Surrogate-model predictions for real and hypothetical materials (not simulated directly).

junction between BaTiO$_{3}$ and Sr$_{0.5}$Pb$_{0.5}$Sn$_{0.75}$Ti$_{0.25}$O$_{3}$ on a (001) Sr$_{0.5}$Pb$_{0.5}$Hf$_{0.25}$Ti$_{0.75}$O$_{3}$ substrate by an ML model of a dielectric-dependent hybrid with spin–orbit coupling (remark: this method failed a lab check) -> valence-band offset (BaTiO$_{3}$ minus Sr$_{0.5}$Pb$_{0.5}$Sn$_{0.75}$Ti$_{0.25}$O$_{3}$) -0.44 eV